V3Au on amorphous HfSiO4
functional: ML-r²SCAN
remark: a learned potential made the glass
W_sep (unrelaxed): 1.25 J/m2

Mn3In/a-HfO2 stack
functional: ML-r²SCAN
remark: a learned potential made the glass
W_sep (unrelaxed): 0.75 J/m2